| compound | space group | functional | remark | result |
|---|---|---|---|---|
| BaZr0.75Ti0.25O3/LaScO3 on SrTiO3(001) | - | an ML model of a dielectric-dependent hybrid + spin-orbit coupling | this method failed a lab check | VBO (first layer relative to the second layer) -0.2 eV |
| amorphous 85.2Ga₂O₃-14.8ZrO₂ (mol%) | - | ML-r2SCAN+rVV10 | a learned potential made the glass | formation energy -2.1 eV atom⁻¹ |
| Ca₃O₁₁Te₄ | #2 | ML-hybrid DFT (HSE06) | - | electronic part of the relative permittivity (εel) 3.5 |
| Al₇B₄CaCu₆W₄ | #12 | ML-DFT (r2SCAN) | - | free-carrier plasma frequency 3.1 eV |